ML-r2SCAN predicts that Mn3PdAs8 in P4/mmm has a plasma frequency of 3.31 eV. an ML model of a dielectric-dependent hybrid+SOC gives the β-Al0.5In0.25Ga1.25O3/β-(AlxGa1−x)2O3 (x = 0.625) heterojunction on β-Al0.25Ga1.75O3(−201) (remark: this method failed a lab check) an electron barrier from the first layer into the second of 0.78 eV. ML-RPBE predicts that the (112) surface of TaNbW2 in P4/mmm has an adsorption energy of C by RPBE of 0.81 eV. ML-r2SCAN predicts that neutral v(Ce) in IrCe2O6 in C2/c, monoclinic (Ce-rich chemical potentials) has a formation energy of 11.21 eV. ML-r2SCAN+rVV10 with HSE06 band edges gives a Cd(0001) contact to ML BiOBr (remark: this method failed a lab check) an electron barrier of -0.45 eV. ML-HSE06 gives Ga7Ti2V7O32 in P1 a predicted band gap of 4.19 eV. ML-HSE06+SOC predicts that GaSb/In0.1875Al0.3125Ga0.5Sb on GaSb(110) (remark: this method failed a lab check) has a hole barrier from the first layer into the second of 0.05 eV. ML-HSE06+SOC gives the InxGa1−xP (x = 0.6875)/GaAs1−xSbx (x = 0.375) heterojunction on GaSb(001) (remark: this method failed a lab check) a hole barrier from the first layer into the second of -0.55 eV. ML-r2SCAN predicts that MgGeN2 in Cm has a hole mass of 1.35 m_e. ML-r2SCAN gives amorphous Sb52Si48 oxide (remark: a learned potential made the glass) a static dielectric constant of 8.5. ML-r2SCAN predicts that SrBa2TeO6 in Fm-3m, cubic has an electron effective mass of 0.44 electron masses. ML-r2SCAN predicts that amorphous 32.5Lu2O3-45MgO-22.5HfO2 (mol%) (remark: a learned potential made the glass) has a static dielectric constant of 14.9. ML-r2SCAN gives Zn3BeSr2Ba6Sb8 in P2_1/c, monoclinic a bulk modulus of 34.3 GPa. ML-r2SCAN+rVV10 gives Sc2SbSe in Pbam, orthorhombic a predicted band gap of 0.00 eV. ML-HSE06 gives Pu2NpLi3Se6 in C2/m, monoclinic a predicted band gap of 1.54 eV. ML-r2SCAN with HSE06's shift gives amorphous 53.3ZnO-21.2Ga2O3-25.5WO3 (mol%) (remark: a learned potential made the glass; this method failed a lab check) a predicted Tauc gap of 3.94 eV. ML-r2SCAN+rVV10 gives TbPS4 in I41/acd a mean lattice thermal conductivity with one isotope of each element at 300 K by the Boltzmann equation in r2SCAN of 1.74 W/(m K). ML-LDA predicts that a Zr2La2B9(11-22) slab in P6/mmm, hexagonal has a work function of 3.36 eV. ML-r2SCAN predicts that Mn4AlTa2Ti in P6_3/mmc, hexagonal has a formation energy of -0.15 eV per atom. ML-r2SCAN gives Zn9CuNi2 in I4mm, tetragonal a plasma frequency of 6.74 eV. ML-r2SCAN gives amorphous 59.2ZrO2-21.1Nb2O5-11.3La2O3-8.5Sc2O3 (mol%) (remark: a learned potential made the glass) a static dielectric constant of 23.6. ML-r2SCAN gives NiBa3S4 in Imm2, orthorhombic (remark: without LO-TO splitting) a highest zone-center phonon of 308 cm⁻¹. ML-evGW0 predicts that CdPbBr4 in I4_1/a, tetragonal has a predicted band gap of 4.82 eV. ML-HSE06 gives a Sr2AgP2O8(010) slab in C2/m, monoclinic (from the bulk band edges) an ionization energy of 7.35 eV.